Compound, Symmetry, Method, Remark, Result
AgIn₄ (112) surface, I4/mmm, ML-r2SCAN+rVV10, -, work function 4.06 eV
AlP(001)–ZrRuSi interface, -, ML-r2SCAN with HSE06 band edges, this method failed a lab check, electron barrier 0.52 eV
tetragonal Zr₂Cu, -, ML-DFT (r2SCAN), -, resistivity at 300 K 35.8 μΩ cm
GaN(0001̄)–ScPd₂Ga interface, -, ML-DFT (r2SCAN), -, interface energy 0.69 J/m²